Machine-learning estimates, not calculations

According to ML-predicted r2SCAN+rVV10, a film of Cmcm BaPd (010) on I4/mmm NbGa₃ (001) has a work of separation of 1.31 J/m². At the ML-predicted r2SCAN+rVV10 level, P-3m1 Sb2Te(0001) on P63/mmc Ti(0001) shows a work of separation of 1.97 J/m². According to ML-predicted r2SCAN+rVV10, Fd-3m Ti2C(100) on P213 FeSi(100) (remark: this method failed a lab check: work of separation) has a work of separation of 4.46 J/m². According to ML-predicted r2SCAN+rVV10, a film of P6₃22 Ni₃N (0001) on I4₁22 CdAs₂ (100) (remark: this method failed a lab check: work of separation) has a work of separation of 2.39 J/m².